# Properties predicted by machine learning for materials that may not exist

ML-DFT (r2SCAN) run on Cs3Bi7Se12 (No. 148) finished: static k value = 45.6